Output of a DFT surrogate for known or invented materials

At the ML-r2SCAN level, Na2SiS3 (Cmc21) shows a frequency of the strongest IR mode of 528 cm⁻¹.
According to ML-r2SCAN+U and HSE06, CrZrO4 (Cc) has a frequency of the strongest IR mode of 413 cm⁻¹.
According to ML-r2SCAN, AuMgRbSe2 (P-1) has a frequency of the strongest IR mode of 275 cm⁻¹.
According to ML-r2SCAN, Th2Hg6O7 (C2/m) has a frequency of the strongest IR mode of 369 cm⁻¹.
According to ML-r2SCAN and PBEsol+U, Ag2MnHfS4 (Pmn21) has a frequency of the strongest IR mode of 296 cm⁻¹.
According to ML-r2SCAN, Al4CaLi8BaO12 (Pnnm) has a frequency of the strongest IR mode of 678 cm⁻¹.
At the ML-r2SCAN level, Cl3RhH6 (Pnma) shows a frequency of the strongest IR mode of 1938 cm⁻¹.
According to ML-r2SCAN+U and HSE06, V2TiCaO8 (C2/m) has a frequency of the strongest IR mode of 648 cm⁻¹.